ML estimates for possibly hypothetical materials (not simulated directly):

[ML-r2SCAN+rVV10 with HSE06 band edges] single-layer GaS/Mg(0001) (remark: this method failed a lab check): electron barrier = 0.44 eV
[ML-r2SCAN+rVV10 with HSE06 band edges] PbSe(111)/ZrMo2O8(001): valence offset (film less substrate) = 4.16 eV
[ML-r²SCAN] tetragonal Ac2MnO2Se2 (P-4m2): mean linear thermal expansion at 300 K = 9.8 ppm/K
[ML-r2SCAN+rVV10] Fe(110)/Nb-ended 211 MAX-type Nb2AlC(0001) interface (remark: this method failed a lab check): work of separation = 5.06 J/m²
[ML-r²SCAN] Lu3Zr on amorphous ZrO2 with 7 O/nm² between them (remark: a learned potential made the glass; this method failed a lab check): effective work function = 3.50 eV
[ML-r²SCAN] trigonal Cs8LuO3F5 (P-3m1): hole mass = 6.5 m_e
[ML-r²SCAN] monoclinic ordered In0.4Al0.6N(100) surface (P2_1): surface energy = 1.92 J/m²
[ML-r²SCAN] triclinic Li7BiS2 (P-1): electronic permittivity by r2SCAN = 5.57
[ML-r²SCAN] amorphous Ga47Al30Ta23 oxide (remark: a learned potential made the glass): formation energy = -2.70 eV/atom
[ML-r2SCAN+rVV10] Au(001) on Ti2N(101) (anti-rutile structure) (remark: this method failed a lab check): work of separation = 3.22 J/m²
[ML-r2SCAN+rVV10] single-layer PtS2/1T-TaS2: unrelaxed work of separation = 0.28 J/m²
[ML-HSE06 + SOC] Ga0.8125In0.1875As/In0.6875Ga0.3125As0.5P0.5 on GaAs(001) (remark: this method failed a lab check): electron barrier from the first layer into the second = -0.07 eV
[ML-r²SCAN] crystalline Ir3ZrC4 in contact with amorphous Al2O3 (remark: a learned potential made the glass): unrelaxed work of separation = 1.71 J/m²
[ML-GGA-PBEsol] orthorhombic WIr2 (Cmcm): bulk modulus = 367 GPa
[ML-r2SCAN+rVV10] ScAuSn(110) grown on La2BiO2(103) (remark: this method failed a lab check): work of separation = 1.42 J/m²
[ML-r²SCAN] rhombohedral Ta3Ge2(01-12) surface (R3m): surface energy = 1.89 J/m²